Every entry in this file is a machine-learned estimate of what the listed functional would return, not a calculated or measured result. Some random noise has been added.

We consider Li at an interstitial site at the interface of Si(110) with an overlayer of CoSi<sub>2</sub> (remark: an idealized interface), for which the surrogate r2SCAN best-site segregation energy is -0.8 eV.
The short answer is that the surrogate r2SCAN interface segregation energy (referenced to the dopant inside the semiconductor, negative if the best interface site attracts it) for substitutional Zn on the Ge site at the boundary between Ge(111) and a film of Yb (remark: an idealized interface) is -0.8 eV.
For the dopant segregation energy (positive if the dopant prefers the semiconductor interior to every interface site) for Yb (fcc) on SiGe(100) with one Sc atom in an interstitial position at the interface (remark: an idealized interface), the surrogate r2SCAN value is about -1.3 eV.
For the segregation energy (final minus initial energy as the dopant leaves the semiconductor interior for the best interface site) of one Li atom in an interstitial position at the interface of Er on Si(111) (remark: an idealized interface), surrogate r2SCAN yields about 0.1 eV.
With exchange and correlation described by surrogate r2SCAN, the interface segregation energy (lowest-energy interface site minus semiconductor bulk site) for a single Bi atom replacing Si at the Rh<sub>2</sub>Si/SiGe(100) interface (remark: an idealized interface) is -1.10 eV.
Here the segregation energy (minimum dopant energy over interface sites minus its energy within the semiconductor) for the Bi-on-Si substitution at the plane of contact between Sc<sub>3</sub>Si<sub>5</sub> and SiGe(110) (remark: an idealized interface) is given by surrogate r2SCAN as -2.1 eV.
If you need the best-site segregation energy for one Au atom in an interstitial position at the plane of contact between Er<sub>3</sub>Si<sub>5</sub> (AlB2 type with ordered vacancies) and Si(110) (remark: an idealized interface), surrogate r2SCAN gives -3.5 eV.
Going by surrogate r2SCAN, the dopant segregation energy (positive if the dopant prefers the semiconductor interior to every interface site) for Zn substituting for Si at the plane of contact between Cr<sub>3</sub>Ge (A15) and SiGe(100) (remark: an idealized interface) should be -1.30 eV.
Turning to the O interstitial at an interface site in the W/Si(110) stack (remark: an idealized interface), the surrogate r2SCAN segregation energy (minimum dopant energy over interface sites minus its energy within the semiconductor) amounts to about -0.59 eV.
Within surrogate r2SCAN, the dopant segregation energy (best interface site relative to the semiconductor interior, negative if the interface is preferred) for Ru<sub>2</sub>Si on SiGe(100) with the Mo interstitial at the interface (remark: an idealized interface) comes to -1.94 eV.
